These calculated values have been blurred a little, so none is exact

- hexagonal La2O3 (P-3m1), N on O's site next to N on O's site: approximate HSE06 (remark: the host may rearrange around N_O–N_O(+8); N_O–N_O(+8) may not be converged; N_O(+4) may not be converged; a level of N_O–N_O may be missing) complex binding energy (N_O⁺⁴ + N_O⁺⁴ → (N_O–N_O)⁺⁸, positive = bound) -1.33 eV
- tetragonal SrTiO3 (I4/mcm), Al on Ti's site next to La on Sr's site: approximate HSE06 (remark: sensitive to the host's soft mode; the perfect host can distort, which the reference lacks) complex binding energy (Al_Ti⁺¹ + La_Sr⁺¹ → (Al_Ti–La_Sr)⁺², positive = bound) 0.13 eV
- C (Fd-3m), B on C's site next to Sn on C's site: approximate HSE06 complex binding energy (B_C⁻¹ + Sn_C⁰ + 2 h⁺ → (B_C–Sn_C)⁺¹, positive = bound) 2.34 eV
- beta-Ga2O3, pair made of a Li-on-Ga substitution and an In-on-Ga substitution: approximate HSE06 complex binding energy (In_Ga⁰ + Li_Ga⁻¹ → (In_Ga–Li_Ga)⁻¹, positive = bound) -0.08 eV
- monoclinic HfO2, pair made of a Ca-on-Hf substitution and a C-on-O substitution: approximate HSE06 complex binding energy (C_O⁺² + Ca_Hf⁻² → (C_O–Ca_Hf)⁰, positive = bound) 1.75 eV
- Mg1 O1, pair made of a Ga-on-Mg substitution and a F-on-O substitution: approximate HSE06 complex binding energy (neutral pair from neutral constituents, positive = bound) 1.96 eV
- Ga1 N1, pair made of a Ge-on-Ga substitution and a Cd-on-Ga substitution: approximate HSE06 complex binding energy (neutral pair from neutral constituents, positive = bound) 2.9 eV
- cuprite (Cu2O), pair made of a H interstitial and a Cl-on-O substitution: approximate HSE06 complex binding energy (Cl_O⁰ + H_i⁰ → (Cl_O–H_i)⁰, positive = bound) 1.72 eV
- rhombohedral perovskite LaAlO3, pair made of an Al monovacancy and a Sr-on-La substitution: approximate HSE06 (remark: the host may rearrange around Sr_La–v_Al(0); the host may rearrange around v_Al(+1)) complex binding energy (Sr_La⁻¹ + V_Al⁺¹ → (Sr_La–V_Al)⁰, positive = bound) 1.03 eV
- BN (F-43m), Mg on B's site next to a vacancy of N: approximate HSE06 (remark: v_N can rearrange into a lower defect) complex binding energy (neutral pair from neutral constituents, positive = bound) 7.34 eV
- monoclinic ZrO2 (P21/c), Cl on O's site next to Si on Zr's site: approximate HSE06 complex binding energy (Cl_O⁺¹ + Si_Zr⁰ → (Cl_O–Si_Zr)⁺¹, positive = bound) 1.76 eV
- wurtzite AlN (P63mc), B on Al's site next to Zr on Al's site: approximate HSE06 complex binding energy (neutral pair from neutral constituents, positive = bound) 0.4 eV
- 4H-SiC, pair made of a H interstitial and a Si monovacancy: approximate HSE06 (remark: v_Si–H_i can rearrange into a lower defect; v_Si can rearrange into a lower defect) complex binding energy (V_Si⁻² + H_i⁻¹ → (V_Si–H_i)⁻³, positive = bound) 3.08 eV
- β-Si3N4, pair made of antisite Si on the N sublattice and a P-on-Si substitution: approximate HSE06 (remark: some electrons of P_Si–Si_N(-3) may be the host's own; P_Si–Si_N can rearrange into a lower defect) complex binding energy (P_Si⁻² + Si_N⁻¹ → (P_Si–Si_N)⁻³, positive = bound) 3.58 eV
- 2H-WS2 (P63/mmc), C on S's site next to Re on W's site: approximate HSE06 (remark: the donor level of Re_W is probably too deep) complex binding energy (C_S⁻¹ + Re_W⁺¹ → (C_S–Re_W)⁰, positive = bound) 0.92 eV
- α-quartz GeO2 (P3121), vacancy of O next to interstitial H: approximate HSE06 (remark: v_O–H_i(+3) may not be converged) complex binding energy (V_O⁺² + H_i⁺¹ → (V_O–H_i)⁺³, positive = bound) -0.76 eV